Task: estimate the ML-DFT (PBEsol) result for Hf4BeN2 [Cmcm].
Answer: phonon-limited resistivity at 300 K 32.3 μΩ cm